Estimates, from a fitted model

For each compound: ML-estimated stiffness coefficient C11 [gigapascals]; ML-estimated heat of formation [eV atom⁻¹]; ML-estimated heat conductivity [W/(m K)]; ML-estimated Debye temperature [kelvin]
Mo<sub>3</sub>InAlAs<sub>2</sub>P<sub>6</sub> = 230, -0.43, 4.39, 440
AsTl = 69, 0.00, 3.90, 170
VNbAu = 280, -0.11, 21.1, 290
HfAs12Ir4 = 260, -0.55, 5.4, 330
V<sub>2</sub>Pd<sub>2</sub>Sr = 130, -0.26, 8.9, 240
GaCO<sub>3</sub> = 290, -1.77, 5.4, 560
Ca<sub>0.9147</sub>Sr<sub>0.0283</sub>O (#225) = 220, -3.29, 14.7, 630
Al<sub>0.38</sub>Sc<sub>0.62</sub>N = 370, -1.91, 8.7, 790